These calculated values have been blurred a little, so none is exact

approximate HSE06 hybrid DFT run on beta-gallium oxide (space group C2/m), In(Ga)–Li(Ga) complex (remark: the host may rearrange around In_Ga–Li_Ga(+2); the host may rearrange around In_Ga–Li_Ga(+1)) finished: transition level ε(1+/2+) measured from the VBM = 0.12 eV
approximate HSE06 hybrid DFT run on α-alumina (space group R-3c), C(Al)–V(O) complex (remark: a lower state of C_Al–v_O(+4) may be missing; C_Al–v_O(+4) may not be converged; C_Al–v_O(+3) may not be converged; C_Al–v_O can rearrange into a lower defect) finished: transition level ε(3+/4+) measured from the VBM = 0.86 eV
approximate HSE06 hybrid DFT run on α-quartz silica (space group P3_221), F(O)–V(O) complex (remark: F_O–v_O(+3) may not be converged) finished: transition level ε(1+/3+) measured from the VBM = 2.67 eV